At the ML-r²SCAN level, HfMgN2 (R-3m, #166) shows a m_e* of 0.37 m0.

According to ML-r²SCAN, Ge2InS8Ta (I-4m2, #119) has a m_e* of 0.85 m0.

According to ML-r²SCAN, Sr2LaNiO6 (R-3) has a m_e* of 2.46 m0.

At the ML-r²SCAN+rVV10 level, Ca3B2O6 (C2/c) shows a m_e* of 0.78 m0.

According to ML-r²SCAN+rVV10, LiS2Sc (P63mc, #186) has a m_e* of 0.78 m0.

At the ML-r²SCAN level, Ba2F2Mn2OTe2 (I4/mmm, #139) shows a m_e* of 1.24 m0.

According to ML-r²SCAN+rVV10, AgBaLiS4Sn (I-4, #82) has a m_e* of 0.37 m0.

According to ML-r²SCAN+rVV10, Al2As10CdTl6 (C2/m, #12) has a m_e* of 0.262 m0.